Surrogate-model predictions

HfO2 in Pca21, In substituting for Hf and Sr substituting for Hf side by side by surrogate HSE06 (remark: shallow levels aren't counted) -> (0/-1) level measured from the valence band maximum 0.85 eV